# Predictions of a model fitted to DFT for real and hypothetical materials (not calculations)

Formula  Theory  Remark  Effective gate work function φm,eff [eV]
crystalline Nb3YN4/a-HfSiO4 interface, interfacial oxygen 4.5 nm⁻²  ML-r2SCAN  a learned potential made the glass; this method failed a lab check  4.85
crystalline Pt3Nb/a-Al2O3 interface, interfacial oxygen 7 nm⁻²  ML-r2SCAN  a learned potential made the glass; this method failed a lab check  5.98
W3Al/a-HfO2 interface  ML-r2SCAN  a learned potential made the glass; this method failed a lab check  3.71
largely disordered LaTc/a-HfO2 interface  ML-r2SCAN  a learned potential made the glass; this method failed a lab check  3.34
crystalline AgSc on amorphous HfO2 with 7 O/nm² between them  ML-r2SCAN  a learned potential made the glass; this method failed a lab check  3.56
crystalline VW/a-HfO2 interface  ML-r2SCAN  a learned potential made the glass; this method failed a lab check  3.94
crystalline ZnN/a-Al2O3 interface  ML-r2SCAN  a learned potential made the glass; this method failed a lab check  4.06
ReIn/a-SiO2 interface  ML-r2SCAN  a learned potential made the glass; this method failed a lab check  4.09
crystalline CaTa/a-SiO2 interface  ML-r2SCAN  a learned potential made the glass; this method failed a lab check  2.96
crystalline HfTi/a-Al2O3 interface  ML-r2SCAN  a learned potential made the glass; this method failed a lab check  3.60
largely disordered Ti3Zn on amorphous ZrO2  ML-r2SCAN  a learned potential made the glass; this method failed a lab check  3.67
crystalline WZrC2 on amorphous Al2O3  ML-r2SCAN  a learned potential made the glass; this method failed a lab check  3.86